Values estimated by a neural network (not first-principles results):

H8C9NO (P21) by ML-r2SCAN+rVV10 => E_f -0.07 eV per atom